Approximate values from a learned model.

CeIrMn (space group #12) was studied in ML-r2SCAN, where its reflectance R(λ_dip) equals 49.5 %. Within ML-r2SCAN, Zr2Ti2AlMo4 (space group #12) is found to have a reflectance R(λ_dip) of 54.3 %. Sc8Al3CoSnIr3 (space group #156) was studied in ML-r2SCAN, where its reflectance R(λ_dip) equals 43.6 %. Ba3Co2Si (space group Fd-3m) was studied in ML-r2SCAN, where its reflectance R(λ_dip) equals 41.6 %. La3CuGa3Sn2 (space group P-62m) was studied in ML-r2SCAN, where its reflectance R(λ_dip) equals 54.4 %. MgRuPdZn (space group #47) was studied in ML-r2SCAN, where its reflectance R(λ_dip) equals 48.7 %. CrCuFe (space group #156) was studied in ML-r2SCAN, where its reflectance R(λ_dip) equals 54.6 %. Within ML-r2SCAN, Ca2Mg5As3C2 (space group I4/mmm) is found to have a reflectance R(λ_dip) of 16.5 %. Ra2Mg16Ga (space group #160) was studied in ML-r2SCAN, where its reflectance R(λ_dip) equals 74.8 %. CaZr2La2 (space group #139) was studied in ML-r2SCAN, where its reflectance R(λ_dip) equals 57.1 %. Y5RhZn4 (space group #123) was studied in ML-r2SCAN, where its reflectance R(λ_dip) equals 42.3 %. BaLa2O2 (space group R-3m) was studied in ML-r2SCAN, where its reflectance R(λ_dip) equals 19.7 %. PrIn4P2 (space group #136) was studied in ML-r2SCAN, where its reflectance R(λ_dip) equals 52.9 %. YNiGa4Si2 (space group #85) was studied in ML-r2SCAN, where its reflectance R(λ_dip) equals 56.2 %. Within ML-r2SCAN, Fe6Cu2Al (space group #148) is found to have a reflectance R(λ_dip) of 49.2 %. In5Ta4Au (space group P4/mmm) was studied in ML-r2SCAN, where its reflectance R(λ_dip) equals 52.1 %. CaLa8Y3Ni2Ir9 (space group P4/nmm) was studied in ML-r2SCAN, where its reflectance R(λ_dip) equals 47.1 %. Within ML-r2SCAN+rVV10, La2Cu2Ni5P6 (space group P4/nmm) is found to have a reflectance R(λ_dip) of 39.8 %. Within ML-r2SCAN+rVV10, SnP4Ru3Pb3 (space group #166) is found to have a reflectance R(λ_dip) of 45.9 %. Within ML-r2SCAN, Ba3CaMo2RhAu4 (space group #115) is found to have a reflectance R(λ_dip) of 42.3 %. Within ML-r2SCAN, Mg6PdTa (space group #123) is found to have a reflectance R(λ_dip) of 60.8 %. PdSn3As (space group #12) was studied in ML-r2SCAN+rVV10, where its reflectance R(λ_dip) equals 56.0 %. ordered Ca0.5Sr0.5N2 (space group #215) was studied in ML-r2SCAN, where its reflectance R(λ_dip) equals 26.1 %. Within ML-r2SCAN, Hf2RhGe2 (space group #127) is found to have a reflectance R(λ_dip) of 45.2 %. Within ML-r2SCAN, Ca6Ag5Al (space group P-6m2) is found to have a reflectance R(λ_dip) of 56.3 %. CaGdTiIr2 (space group #119) was studied in ML-r2SCAN, where its reflectance R(λ_dip) equals 42.7 %. MgGa5Te8Pt3Au2 (space group #123) was studied in ML-r2SCAN, where its reflectance R(λ_dip) equals 42.7 %. Sc6Co3Cu3Si6Ru8 (space group #38) was studied in ML-r2SCAN, where its reflectance R(λ_dip) equals 46.9 %. La2CuIn7 (space group P-4m2) was studied in ML-r2SCAN, where its reflectance R(λ_dip) equals 58.2 %. Within ML-r2SCAN+rVV10, Ba2PdZn3Bi4 (space group #42) is found to have a reflectance R(λ_dip) of 47.4 %. Within ML-r2SCAN, VCrPdAu (space group #119) is found to have a reflectance R(λ_dip) of 48.9 %. Within ML-r2SCAN, Mg3Si7Ni3Ru6 (space group I4/mmm) is found to have a reflectance R(λ_dip) of 42.5 %.